Calculated results with some random noise added

{"formula": "diamond cubic Si", "case": "Au at a substitutional site next to Ga at a substitutional site", "xc": "approximate HSE06 hybrid DFT", "ε(0/+) − Ev [eV]": 0.17}
{"formula": "diamond (C)", "case": "Mg at a substitutional site next to H in an interstitial position", "xc": "approximate HSE06 hybrid DFT", "remark": "at or just beyond a band edge in HSE06", "ε(+/2+) − Ev [eV]": -0.44}
{"formula": "alpha-quartz SiO2", "case": "Sn dopant on a Si site next to Li in an interstitial position", "xc": "approximate HSE06 hybrid DFT", "remark": "the host may rearrange around Sn_Si–Li_i(-1)", "ε(−/0) − Ev [eV]": 5.13}
{"formula": "wurtzite AlN", "case": "Li dopant on an Al site next to a Mg dopant on an Al site", "xc": "approximate HSE06 hybrid DFT", "ε(−/0) − Ev [eV]": 0.77}
{"formula": "zinc-blende InP", "case": "Mg dopant on an In site next to a P vacancy", "xc": "approximate HSE06 hybrid DFT", "remark": "at or just beyond a band edge in HSE06", "ε(−/0) − Ev [eV]": 0.96}
{"formula": "monoclinic HfO2", "sg": "P21/c", "case": "Mg dopant on a Hf site next to Li in an interstitial position", "xc": "approximate HSE06 hybrid DFT", "remark": "at or just beyond a band edge in HSE06", "ε(2−/−) − Ev [eV]": 5.58}
{"formula": "alpha-quartz GeO2", "case": "S dopant on an O site", "xc": "approximate HSE06 hybrid DFT", "remark": "the host may rearrange around S_O(+2)", "ε(+/2+) − Ev [eV]": 0.84}
{"formula": "β-Ga2O3", "case": "C dopant on an O site next to a Zr dopant on a Ga site", "xc": "approximate HSE06 hybrid DFT", "ε(−/+) − Ev [eV]": 3.22}
{"formula": "HfSiO4", "sg": "I41/amd", "case": "N dopant on an O site next to a P dopant on a Si site", "xc": "approximate HSE06 hybrid DFT", "remark": "N_O–P_Si(+5) may not be converged", "ε(2+/5+) − Ev [eV]": 0.81}
{"formula": "α-Al2O3", "sg": "R-3c", "case": "Mg dopant on an Al site next to a Mg dopant on an Al site", "xc": "approximate HSE06 hybrid DFT", "remark": "the host may rearrange around Mg_Al–Mg_Al(+2)", "ε(+/2+) − Ev [eV]": -0.43}
{"formula": "3C-SiC", "sg": "F-43m", "case": "Al on Si's site next to a vacancy of Si", "xc": "approximate HSE06 hybrid DFT", "remark": "Al_Si–v_Si(0) can rearrange into a lower defect; Al_Si–v_Si(-1) can rearrange into a lower defect; Al_Si–v_Si can rearrange into a lower defect", "ε(−/0) − Ev [eV]": 1.52}
{"formula": "2H-MoS2", "sg": "P63/mmc", "case": "Nb on Mo's site next to a vacancy of Mo", "xc": "approximate HSE06 hybrid DFT", "ε(2−/−) − Ev [eV]": 0.55}
{"formula": "wurtzite GaN", "sg": "P63mc", "case": "Be on Ga's site next to a vacancy of Ga", "xc": "approximate HSE06 hybrid DFT", "remark": "Be_Ga–v_Ga(0) can rearrange into a lower defect; Be_Ga–v_Ga can rearrange into a lower defect", "ε(−/0) − Ev [eV]": 1.45}
{"formula": "HfZrO4", "sg": "Pc", "case": "Sr on Hf's site next to a vacancy of O, an ordered alloy", "xc": "approximate HSE06 hybrid DFT", "remark": "the host may rearrange around Sr_Hf–v_O(+2)", "ε(0/2+) − Ev [eV]": 1.19}
{"formula": "A-type La2O3", "case": "O vacancy", "xc": "approximate HSE06 hybrid DFT", "ε(+/2+) − Ev [eV]": 4.36}